Cr(SCN)2 [C2/m] | ML-HSE06 | high-frequency dielectric constant ε∞: 4.09
Zr3Sc2Te9O28 [P2] | ML-r2SCAN | high-frequency dielectric constant ε∞: 4.31
Ba3HfTi2Re3N13 [P4/nmm] | ML-r2SCAN | electronic part of the relative permittivity at the r²SCAN level: 7.50
Cr4Se3S3 [R3] | ML-r2SCAN | electronic part of the relative permittivity at the r²SCAN level: 13.2
La16Bi15InO48 [R3] | ML-HSE06 | high-frequency dielectric constant ε∞: 4.64
AgLu2InS5 [C2/m] | ML-r2SCAN | high-frequency dielectric constant ε∞: 6.58
Sm2MgSnO6 [P2_1/c] | ML-HSE06 | high-frequency dielectric constant ε∞: 3.83
K2CN4O5 [P2_1/c] | ML-r2SCANh | high-frequency dielectric constant ε∞: 2.30
Ba2Mg2Sn3Te3P4 [Pnma] | ML-HSE06 | high-frequency dielectric constant ε∞: 8.9
CaMnIrO6 [P312] | ML-HSE06 | high-frequency dielectric constant ε∞: 6.32
Al3GaAs3P [P21/c] | ML-r2SCAN | electronic part of the relative permittivity at the r²SCAN level: 8.7
CaInAlF6 [P312] | ML-HSE06 | high-frequency dielectric constant ε∞: 2.27